Approximate values from a learned model for real and hypothetical materials

crystal	space group	case	functional	work function φ [eV]
TaCrP4 (101)	P4/mmm, no. 123	-	ML-r2SCAN meta-GGA	5.1
Na7ZrIn14Pd6Au29 (01-18)	R3m, no. 160	-	ML-r2SCAN meta-GGA	4.1
Pt3S4 (01-15)	R-3m, no. 166	-	ML-DFT-LDA	5.5
Bi5AsSe5	C2/m	(010) surface	ML-r2SCAN+rVV10	4.1
ScMo2Al (114)	P4mm, no. 99	-	ML-r2SCAN meta-GGA	3.9
Cu2CoO4 (001)	C2/m, no. 12	-	ML-r2SCAN meta-GGA	6.4
Hf2TiFe14Co21	P4/mmm	(100) surface	ML-r2SCAN meta-GGA	4.6
Ti5Fe2Ru8Sn2Si3 (11-26)	R-3m, no. 166	-	ML-r2SCAN+rVV10	4.2
FeCoCr (100)	P4/mbm, no. 127	-	ML-r2SCAN meta-GGA	4.0
HfPdGe	Pnma	(210) surface	ML-r2SCAN meta-GGA	4.4
Pt6GaSn (110)	I-42m, no. 121	-	ML-DFT (PBEsol)	5.0
Pd5Si	R32	(01-12) surface	ML-DFT (PBEsol)	5.0
Rh3Si (112)	I4/mmm, no. 139	-	ML-r2SCAN meta-GGA	4.9
Te3Mo5W5 (100)	I4_1/amd, no. 141	-	ML-r2SCAN meta-GGA	4.2
Zr2Ag13TeAs2O2 (0001)	R-3, no. 148	-	ML-r2SCAN+rVV10	4.8
Sb5As2 (510)	C2/c, no. 15	-	ML-r2SCAN meta-GGA	4.4
Ho2Ag2In	P4/mbm	(301) surface	ML-r2SCAN meta-GGA	3.6
La19Mg3In5 (10-11)	P-3, no. 147	-	ML-r2SCAN meta-GGA	2.9
MgWPt2 (221)	Fm-3m, no. 225	-	ML-r2SCAN meta-GGA	4.4
SnLa6Ag2 (010)	C2/m, no. 12	-	ML-r2SCAN meta-GGA	2.9
CsAg3Au2 (10-10)	P6/mmm, no. 191	-	ML-r2SCAN meta-GGA	2.3
BaPt3GaSi (110)	Cmcm, no. 63	-	ML-r2SCAN meta-GGA	2.8
Ba6Pt2In (101)	C2/m, no. 12	-	ML-r2SCAN meta-GGA	2.4
NiPtSb4 (31-1)	P2/m, no. 10	-	ML-r2SCAN meta-GGA	4.6